compound & symmetry & system & theory & ΔM_tot per vacancy [μB] \\
\hline
monoclinic ZnNiP₂O₇ & P2₁/c, no. 14 & neutral oxygen vacancy (V_{O}) & ML-r2SCAN+U & 0.001 \\